A fitted model's guesses for possibly hypothetical materials:

crystal  space group  case  functional  remark  result
BaSrBiSbO6  P222  -  ML-HSE06 hybrid DFT  -  predicted band gap 2.87 eV
Cs2O(0001)/BAs(110) interface  -  -  ML-r2SCAN+rVV10  this method failed a lab check  work of interfacial separation 0.48 J m-2
non-crystalline B-Pb-O (cation ratio B:Pb = 96:4)  -  -  ML-r2SCAN+rVV10  a learned potential made the glass  material density 2.25 g/cm^3
Cr9Ga5Co2B2C3  Pmm2  (001)-oriented surface  ML-r2SCAN meta-GGA  -  work function Φ 4.43 eV
K3B12Ni5N15  P2  (103)-oriented surface  ML-r2SCAN meta-GGA  -  work function Φ 3.55 eV
Ca2TiWO6  P2_1/c  neutral vacancy on the O sublattice, O-rich  ML-r2SCAN meta-GGA  -  E_form 5.92 eV
Ca7Ge2Sb2  R-3m  -  ML-r2SCAN+rVV10  -  predicted band gap 0.80 eV
non-crystalline aluminum titanium hafnium oxide (Al0.68Ti0.2Hf0.12O1.66)  -  -  ML-r2SCAN with HSE06's shift  a learned potential made the glass; this method failed a lab check  predicted Tauc gap energy E_T 4.38 eV
Cu2Pd3Te4  P1  (001)-oriented surface  ML-r2SCAN+rVV10  -  work function Φ 4.92 eV
HfRhSi  Pnma  -  ML-r2SCAN meta-GGA  -  average linear thermal expansion coefficient at 300 K 7.6 ppm/°C
U2NiSb2  P6_3/mmc  -  ML-r2SCAN meta-GGA  -  heat of formation -0.61 eV atom⁻¹
BiSbS3  C2/m  -  ML-r2SCAN meta-GGA  -  m_h* 0.92 m_e
Cs2SnTe4  Pnma  -  ML-r2SCAN+rVV10  -  Tr(κ_L)/3 of the isotopically pure material at 300 K (BTE, r2SCAN functional) 0.38 W/(m·K)
EuSnBr4  R-3m  -  ML-r2SCAN+rVV10  -  compression modulus 16.3 GPa
KAl2SbO6  I-4m2  -  ML-r2SCAN meta-GGA  -  Tr(κ_L)/3 of the isotopically pure material at 300 K (BTE, r2SCAN functional) 5.1 W/(m·K)
La(SH)3  P63/m  -  ML-r2SCAN+rVV10  -  shear elastic modulus 12.6 GPa